Estimates, from a fitted model

For each compound: ML-estimated highest zone-center phonon frequency [cm⁻¹]; ML-estimated thermal conductivity k [W/(m K)]; ML-estimated Young modulus [GPa]; ML-estimated hardness [gigapascals]; ML-estimated atomic volume [Å³ per atom]
CdRb2Br4, 170 0.68 16.6 0.331 36.6
Al4Ga9P13, 440 30 131 8.2 20.3
Mg(BF4)2, 1100 4.2 42.8 2.98 12.09
Eu2S3, 280 1.9 85 2.93 22.3
BaSi(AsO4)2, 1000 3.6 112 6.1 13.42
BeAl1.9917Cr0.0067Fe0.001Mn0.0006O4, 900 29 397 17.5 8.14
Sc2Pb2O7, 710 2.3 203 9.8 12.38
V3Zn3O, 470 3.7 204 6.3 12.84
Mg0.994Cr4.02Al0.003O1.981, 530 7.4 195 8.8 11.42
TeS2O5, 1000 2.0 30.6 2.55 16.32
Cs2BaP4O12, 1200 1.2 42.9 3.11 17.34
AgNbTe4, 220 1.4 57 1.91 26.9
Cs2NaAlI6, 260 0.34 13.6 0.73 43.5
AgSeCN, 2200 1.0 17.3 1.20 21.2
Rb2TeO4, 800 1.5 37.8 1.77 19.49
tetragonal Hf0.66O4SiZr0.34 (I41/amd), 1000 10 283 17.9 10.91